Machine-learning estimates, not calculations

According to ML-predicted r2SCAN+rVV10, cubic Cu(110) deposited on trigonal TiSe$_{2}$(0001) has a work of separation of 1.35 J/m².